Surrogate-model predictions for known or invented materials:

amorphous Si69Lu14B11Al6 oxynitride with 25% N was studied in ML-r2SCAN with HSE06's shift (remark: a learned potential made the glass; this method failed a lab check), where its estimated optical gap E_opt from Tauc extrapolation equals 5.4 eV.
amorphous NbSiGeTaOx (Nb:Si:Ge:Ta = 34:29:22:15) was studied in ML-r2SCAN with HSE06's shift (remark: a learned potential made the glass; this method failed a lab check), where its estimated optical gap E_opt from Tauc extrapolation equals 4.6 eV.
Within ML-r2SCAN with HSE06's shift, amorphous Ta39Bi32Ge18La11 oxide (remark: a learned potential made the glass; this method failed a lab check) is found to have an estimated optical gap E_opt from Tauc extrapolation of 4.2 eV.
amorphous Si-Ca-O-N (cation ratio Si:Ca = 91:9, N/(N+O) = 0.37) was studied in ML-r2SCAN with HSE06's shift (remark: a learned potential made the glass; this method failed a lab check), where its estimated optical gap E_opt from Tauc extrapolation equals 5.3 eV.
amorphous Ge26S13Se61 was studied in ML-r2SCAN with HSE06's shift (remark: a learned potential made the glass; this method failed a lab check), where its estimated optical gap E_opt from Tauc extrapolation equals 1.8 eV.
Within ML-r2SCAN with HSE06's shift, amorphous As–Sb–Te (24 at.% As, 12 at.% Sb and 64 at.% Te) (remark: a learned potential made the glass; this method failed a lab check) is found to have an estimated optical gap E_opt from Tauc extrapolation of 0.6 eV.
Within ML-r2SCAN with HSE06's shift, amorphous Hf-Sr-O-N (cation ratio Hf:Sr = 93:7, N/(N+O) = 0.08) (remark: a learned potential made the glass; this method failed a lab check) is found to have an estimated optical gap E_opt from Tauc extrapolation of 4.5 eV.
Within ML-r2SCAN with HSE06's shift, amorphous Ge–Te–Se (2 at.% Ge, 92 at.% Te and 6 at.% Se) (remark: a learned potential made the glass; this method failed a lab check) is found to have an estimated optical gap E_opt from Tauc extrapolation of 0.5 eV.